Machine-learning estimates, not calculations

Compound & Symmetry & Case & Method & Result \\
\hline
Si & - & Bi substitutional neighboring a Co substitutional & ML-estimated HSE06 & binding energy (positive if they attract) (Fermi level at the conduction band's bottom) 0.77 eV \\
2H-WSe$_{2}$ & - & Nb substituting for W neighboring Nb substituting for W & surrogate HSE06 & binding energy (positive if they attract) (Nb_W(-1) + Nb_W(-1) → Nb_W–Nb_W(-2)) -0.55 eV \\
2H-MoS$_{2}$ & - & In substituting for Mo neighboring Ta substituting for Mo & ML-HSE06 & binding energy (positive if they attract) (In_Mo(-1) + Ta_Mo(-1) → In_Mo–Ta_Mo(-2)) -0.48 eV \\
monoclinic HfO$_{2}$ & - & Mo substituting for Hf neighboring the Fe interstitial & surrogate HSE06 & binding energy (positive if they attract) (Mo_Hf(+2) + Fe_i(+1) → Mo_Hf–Fe_i(+3)) -0.3 eV \\
monoclinic ZrO$_{2}$ & - & Cl substituting for O neighboring Sn substituting for Zr & ML-predicted HSE06 & binding energy (positive if they attract) (Cl_O(+3) + Sn_Zr(0) → Cl_O–Sn_Zr(+3)) 0.29 eV \\
α-Al$_{2}$O$_{3}$ & - & Sn substituting for Al neighboring Zr substituting for Al & surrogate HSE06 & binding energy (positive if they attract) (Sn_Al(+1) + Zr_Al(+1) → Sn_Al–Zr_Al(+2)) -0.39 eV \\
alpha-quartz SiO$_{2}$ & - & Al substituting for Si neighboring Zn substituting for Si & ML-HSE06 & binding energy (positive if they attract) (Fermi level at the valence band's top) 0.96 eV \\
tetragonal SrTiO$_{3}$ & I4/mcm & Li substituting for Sr neighboring Na substituting for Sr & estimated HSE06 & binding energy (positive if they attract) (Li_Sr(-1) + Na_Sr(-1) → Li_Sr–Na_Sr(-2)) -0.17 eV \\